Source of all values: a machine-learned model estimating the named method's output, not calculations or measurements. Some random noise has been added.

Using surrogate r2SCAN+rVV10, we find that the work of separation for an overlayer of Co(0001) on Ta-ended tungsten carbide-type TaN(10-11) with 14.0 atoms/nm² of S at the buried interface (remark: this method has passed no lab check, and failed one on pairs that react) is about 2.3 J/m2.
Within surrogate r2SCAN, the work of separation (relaxed separated slabs minus the joined interface, per unit area, with the impurity on its preferred side) for the Ga(010)-on-ThO2(110) (fluorite structure) interface carrying F impurities at 2.7e14 cm⁻² (remark: not checked against measurements) comes to 1.2 J/m².
Within the surrogate r2SCAN+rVV10 approximation, the relaxed separation work (lower of the values for leaving the impurity on the film or on the substrate) for an overlayer of Rh(111) on rhombohedral perovskite-type LaAlO3(10-10) with 4.3 atoms of O per square nanometre at the buried interface (remark: this method failed a lab check: a work of adhesion's change between two substrates) takes the value about 1.3 J/m².
Next is the W(110)/YF3(001) (β-YF3 structure) junction incorporating 5.7 Si atoms per square nanometre (remark: not checked against measurements), where surrogate r2SCAN puts the work of separation after relaxation at about 0.1 J/m2.
Surrogate r2SCAN puts the work of separation for the Fe(110)/NiGe(011) (MnP structure) junction incorporating a sheet density of 1.2e15 B atoms per cm² (remark: not checked against measurements) at about 2.29 J/m².
Here the interfacial work of separation (both surfaces relaxed, impurity retained by the one that binds it more strongly) for W(110)/Mo-ended CuAl2-type Mo2B(001) with 6.5 atoms of C per square nanometre between film and substrate (remark: this method has passed no lab check, and failed one on pairs that react) is given by surrogate r2SCAN+rVV10 as 5.37 J/m².
Density functional theory with surrogate r2SCAN+rVV10 puts the interfacial work of separation (both surfaces relaxed, impurity retained by the one that binds it more strongly) for the interface between TiAl(101) and Ti-ended Ti2SnC(0001) (211 MAX structure) containing N at a coverage of 0.90 ML (remark: this method has passed no lab check, and failed one on pairs that react) at 4.75 J/m².
The surrogate r2SCAN functional places the relaxed separation work (lower of the values for leaving the impurity on the film or on the substrate) for Ta(110) bonded to Al2O3(100) (β-gallia structure) with C impurities at 6.1e14 cm⁻² in between (remark: not checked against measurements) at about 0.5 J/m².
The surrogate r2SCAN+rVV10 functional places the relaxed work of separation (cost per unit area of detaching the film, with the impurity on the more favourable face) for a film of Ti(0001) on paratellurite-type TeO2(101) with Mg at a coverage of 1/2 ML at the interface (remark: this method failed a lab check: a work of adhesion's change between two substrates) at 5.7 J/m².
The work of separation for Ag(001) in contact with IrO2(101) (rutile structure) across an interface containing 3.1 S atoms per square nanometre (remark: this method has passed no lab check, and failed one on pairs that react), according to surrogate r2SCAN+rVV10, is 1.41 J/m2.
Question: For TiN(001) in contact with PtSi(111) (MnP structure) across an interface containing 12.8 atoms/nm² of H (remark: this method has passed no lab check, and failed one on pairs that react), what is the relaxed work of adhesion in surrogate r2SCAN+rVV10? Answer: 0.44 J/m².
The surrogate r2SCAN work of separation (relaxed separated slabs minus the joined interface, per unit area, with the impurity on its preferred side) for Au(001)/IrSi(011) (MnP structure) with 8.5 F atoms per square nanometre between film and substrate (remark: not checked against measurements) is 0.09 J/m2.
What does surrogate r2SCAN+rVV10 give for the separation energy per unit area (after relaxation, impurity kept on the side that minimizes the energy) of TiN(001) deposited over 2/3 ML of O on ilmenite-type ZnTiO3(10-14) (remark: this method failed a lab check: a work of adhesion's change between two substrates)? 0.6 J/m2.
Property: work of adhesion (energy per area to part the interface into relaxed surfaces, leaving the impurity where the energy is lower); system: B-ended ReB2(0001) (rhenium diboride structure) covered first with C at 9.8 atoms per nm² and then with Pt(111) (remark: not checked against measurements); surrogate r2SCAN value: 1.45 J/m².
